## tetragonal NaLa2O4 (I4/mmm, No. 139)
ML-HSE06 hybrid DFT results
formation energy: -2.70 eV/atom

## orthorhombic PtSiAs (Imm2, No. 44)
ML-r²SCAN+rVV10 results
formation energy: -0.53 eV/atom

## tetragonal Ag2Cu5Mg (P4/mmm, No. 123)
ML-r2SCAN meta-GGA results
formation energy: 0.03 eV/atom

## monoclinic Mg3Ba2O5 (C2/m, No. 12)
ML-r2SCAN meta-GGA results
formation energy: -2.79 eV/atom

## orthorhombic Cd3MgCsAs3 (C222, No. 21)
ML-r²SCAN+rVV10 results
formation energy: -0.47 eV/atom

## L21 InAu2Dy
ML-r2SCAN meta-GGA results
formation energy: -0.79 eV/atom

## BaAg2Al (P63/mmc)
ML-r2SCAN meta-GGA results
formation energy: -0.23 eV/atom

## monoclinic GaIrP (P2_1, No. 4)
ML-r2SCAN meta-GGA results
formation energy: -0.54 eV/atom